| formula | method | remark | unrelaxed work of separation [J/m²] |
|---|---|---|---|
| largely disordered AuZr on amorphous Al2O3 | ML-r2SCAN | a learned potential made the glass | 3.19 |
| crystalline Hf$_{3}$Nb–a-HfSiO$_{4}$ interface, interfacial oxygen 4.5 nm⁻² | ML-r2SCAN | a learned potential made the glass | 2.16 |
| crystalline NbBiN$_{2}$–a-HfO$_{2}$ interface | ML-r2SCAN | a learned potential made the glass | 1.26 |
| MnSc–a-ZrO$_{2}$ interface | ML-r2SCAN | a learned potential made the glass | 4.26 |